Neural-network predictions (not calculations)

- CdSe (P63/mmc), Cd and Se on each other's sites, charge: 0: ML-r2SCAN energy to exchange two nearby atoms 4.11 eV
- cubic TiCoSb(100) with an orthorhombic SrGd$_2$O$_4$(001) overlayer, lattice match 2: ML-r2SCAN+rVV10 with HSE06 band edges (remark: 4f levels left out) valence offset (film less substrate) -2.68 eV
- CaLu$_5$Cr$_2$O$_{14}$ (No. 5): ML-r2SCAN and PBEsol+U electronic permittivity 7.65
- non-crystalline Ge$_{15}$As$_8$Te$_{61}$Se$_{16}$: ML-HSE06 (remark: a learned potential made the glass) predicted gap without tail states 1.43 eV
- Sc$_4$AgCu$_3$ (No. 47): ML-r2SCAN plasma frequency 4.98 eV
- Y2Mg2Zn4Ga3As5S6 (P-1): ML-r2SCAN energy of formation -1.05 eV/atom
- CuFe4P2 (P42/mnm), neutral Fe vacancy, Fe-rich: ML-r2SCAN defect formation energy 0.67 eV
- Sr$_2$IrSi$_2$ (No. 12), (010)-oriented surface: an ML model of the study of adsorption in HSE06 (starting from r2SCAN+rVV10's structures) adsorption energy of CO by HSE06 -1.98 eV
- MoAs2O6 (C2/c): ML-r2SCAN mean electron mass 2.9 m_e
- Fe$_6$Ta$_4$O$_{19}$ (No. 162), (11-23)-oriented surface: ML-r2SCAN ionization energy 6.48 eV
- CuAlSnSe$_4$ (No. 82), neutral point defect Vac$_{Se}$, selenium chemical potential at its upper limit: ML-r2SCAN+rVV10 defect formation energy 2.02 eV
- Ba2SrCa3 (Fmmm): ML-r2SCAN predicted band gap 0.00 eV
- a-W$_{86}$P$_{14}$: ML-r2SCAN (remark: a learned potential made the glass) density 16.65 g/cm³
- CrSi$_3$(VO$_4$)$_6$ (No. 146): ML-r2SCAN hole mass 7.7 m_e
- SiO$_2$/HfO$_2$ (amorphous, oxide dipole layer with Sr/Zr = 50/50): ML-r2SCAN (remark: a learned potential made the glass; this method failed a lab check; the HfO2 is largely crystalline) threshold shift -0.695 V
- amorphous La62Fe38 oxide: ML-r2SCAN+rVV10 (remark: a learned potential made the glass) density 5.96 g/cm³
- monolayer SnSe on a TiTe$_2$ electrode: ML-r2SCAN+rVV10 unrelaxed work of separation 0.36 J/m²
- Ba$_3$In$_5$WN$_9$ (No. 2): ML-r2SCAN static permittivity 18.9
- ZnMgSi$_2$N$_4$ (No. 82), (102)-oriented surface: ML-r2SCAN surface energy 2.42 J/m2
- Tb3SmBe2GaIr3O14 (P-421m), neutral O vacancy, O-rich: ML-r2SCAN defect formation energy 3.76 eV
- Sr$_{0.5}$Ca$_{0.5}$SnO$_3$/K$_{0.5}$Ag$_{0.5}$Nb$_{0.75}$Sb$_{0.25}$O$_3$, coherently strained to (001)-oriented LaGaO$_3$: an ML model of a dielectric-dependent hybrid+SOC (remark: this method failed a lab check) electron barrier from the first layer into the second -1.29 eV
- P6/mmm YCu5(10-10) on P63/mmc CuScO2(11-20): ML-r2SCAN+rVV10 with HSE06 band edges (remark: this method failed a lab check) electron barrier 1.37 eV
- Fm-3m PbTe(100) on Fmmm Rb2P3(011): ML-r2SCAN+rVV10 with HSE06 band edges valence offset (film less substrate) -0.57 eV
- CsHf16C8P4Se8 (P3m1), (01-11) surface: ML-r2SCAN adsorption energy of O by r2SCAN -0.90 eV